Estimates, from a fitted model

For each compound: ML-estimated fusion temperature [K]; ML-estimated rigidity [gigapascals]; ML-estimated enthalpy of formation [eV/atom]; ML-estimated thermal conductivity [W/m·K]
Gd3Ti5: 1500, 30.9, -0.06, 7.9
Ca2SeO5 (space group C2/m): 1500, 33.0, -2.34, 2.38
K3CeH6: 910, 14.1, -0.46, 2.69
Cu0.18HfS0.1Se1.9 (space group P-3m1): 1700, 29.1, -1.38, 1.31
Zr(GeO2)2: 1300, 30.4, -2.34, 2.93
CaCsI3: 930, 6.7, -1.87, 0.57
ZnSbPt: 1300, 29.3, -0.47, 38.2
Pm2Se3: 2000, 34.1, -2.13, 1.39
Sc4SbO3: 2200, 64, -2.71, 10.2
Cs2Pb4Se2PdCl16: 640, 7.1, -1.13, 0.448
Pt3Rh: 1900, 81, 0.01, 60
CsTcO4: 820, 7.7, -1.78, 1.55
AsBr3O: 330, 5.9, -0.61, 0.89
LaN2: 1700, 64, -1.05, 10.1
SrVCuTe3: 1200, 20.4, -0.84, 1.07
Cd3Pd (space group P63cm): 960, 26.5, -0.30, 74
NbGa2: 1600, 79, -0.32, 15.7
BaAl2GeS6: 1300, 21.5, -1.37, 1.01
BeBi: 890, 31.2, 0.14, 28.4
Cs2LaBr5: 990, 7.5, -2.24, 0.52
TaAl2: 2000, 90, -0.27, 22.4
Mg3Tl: 760, 16.3, -0.10, 46.8
La3TiCrSe7: 1700, 26.1, -1.80, 0.79
Ta3CdF17: 560, 14.0, -3.19, 1.20
SrCu2FeSe4: 1100, 18.8, -0.78, 1.42
AsF3: 300, 7.0, -2.19, 1.29
KHSe: 570, 6.7, -0.81, 2.05
Hf0.1224Ti0.6426B2: 3000, 230, -0.89, 53
Cd3PdCl8: 740, 11.0, -1.13, 1.15
SrICl: 980, 13.8, -2.44, 0.84
Nd4S3O12: 1600, 43.4, -2.83, 2.62
Y2Rh: 1400, 13.9, -0.63, 5.7